Machine-learning estimates, not calculations

According to ML-estimated r2SCAN+rVV10, the orthorhombic HfSi2 (021)/cubic NiAl (110) interface has an interfacial work of separation of 2.81 J/m2.

According to ML-estimated r2SCAN+rVV10, the tetragonal ZrSiS (001)/tetragonal Bi2MgO6 (100) interface (remark: this method failed a lab check: work of separation) has an interfacial work of separation of 1.31 J/m2.

According to ML-estimated r2SCAN+rVV10, the cubic NdB6 (111)/cubic TmTl (111) interface has an interfacial work of separation of 1.8 J/m2.

At the ML-estimated r2SCAN+rVV10 level, I4/mmm In(101) on Pm-3n V3Sb(110) shows an interfacial work of separation of 3.24 J/m2.

According to ML-estimated r2SCAN+rVV10, the tetragonal TiGa3 (112)/orthorhombic ZrSi (010) interface has an interfacial work of separation of 2.94 J/m2.

According to ML-estimated r2SCAN+rVV10, the cubic C (111)/cubic ScPtSb (110) interface has an interfacial work of separation of 3.42 J/m2.

According to ML-estimated r2SCAN+rVV10, the orthorhombic PtSi (101)/W (110) (Im-3m) interface has an interfacial work of separation of 4.07 J/m2.

According to ML-estimated r2SCAN+rVV10, the tetragonal SrWO4 (101)/orthorhombic PdF4 (110) interface has an interfacial work of separation of 0.71 J/m2.

At the ML-estimated r2SCAN+rVV10 level, P63/mmc Pr(0001) on P-3m1 Sb2Te(0001) shows an interfacial work of separation of 1.84 J/m2.

At the ML-estimated r2SCAN+rVV10 level, the cubic GeTe (110)/orthorhombic RuSb2 (010) interface shows an interfacial work of separation of 0.93 J/m2.

At the ML-estimated r2SCAN+rVV10 level, the orthorhombic Cu2CdGeS4 (110)/hexagonal AlN (10-10) interface shows an interfacial work of separation of 0.95 J/m2.

At the ML-estimated r2SCAN+rVV10 level, the tetragonal Sn (110)/orthorhombic V2B3 (111) interface shows an interfacial work of separation of 2.11 J/m2.

According to ML-estimated r2SCAN+rVV10, Pm-3n Mo3Si(100) on Fm-3m LiCl(100) (remark: this method failed a lab check: work of separation) has an interfacial work of separation of 0.56 J/m2.

At the ML-estimated r2SCAN+rVV10 level, the orthorhombic Nb2B3 (010)/hexagonal C (0001) interface shows an interfacial work of separation of 1.29 J/m2.

At the ML-estimated r2SCAN+rVV10 level, CaMoO4 (112) with a Sb (0001) overlayer (remark: this method failed a lab check: a work of adhesion's change between two substrates) shows an interfacial work of separation of 0.3 J/m2.

According to ML-estimated r2SCAN+rVV10, the trigonal Ta2C (0001)/rhombohedral CrBr3 (0001) interface (remark: this method failed a lab check: work of separation) has an interfacial work of separation of 0.76 J/m2.

At the ML-estimated r2SCAN+rVV10 level, the orthorhombic PtSi (101)/orthorhombic MoP2 (010) interface shows an interfacial work of separation of 1.71 J/m2.

At the ML-estimated r2SCAN+rVV10 level, the cubic Mo (110)/rhombohedral TlBiS2 (10-14) interface (remark: this method failed a lab check: work of separation) shows an interfacial work of separation of 2.78 J/m2.

According to ML-estimated r2SCAN+rVV10, MgWO4 (010) with a CuZn (110) overlayer (remark: this method failed a lab check: a work of adhesion's change between two substrates) has an interfacial work of separation of 0.54 J/m2.

According to ML-estimated r2SCAN+rVV10, Pm-3m HoHg(100) on P6/mmm ThNi2(0001) has an interfacial work of separation of 3.71 J/m2.

At the ML-estimated r2SCAN+rVV10 level, the hexagonal TaB2 (0001)/tetragonal Mo2N (100) interface shows an interfacial work of separation of 4.75 J/m2.

At the ML-estimated r2SCAN+rVV10 level, the cubic Na (110)/tetragonal InGaP2 (100) [zincblende (110)] interface (remark: this method failed a lab check: work of separation) shows an interfacial work of separation of 1.16 J/m2.

According to ML-estimated r2SCAN+rVV10, Fm-3m Ag(110) on F-43m AlAs(110) (remark: this method failed a lab check: work of separation) has an interfacial work of separation of 1.16 J/m2.

According to ML-estimated r2SCAN+rVV10, Cmmm Ta5B6(010) on P4/mbm Hf3Si2(100) has an interfacial work of separation of 4.43 J/m2.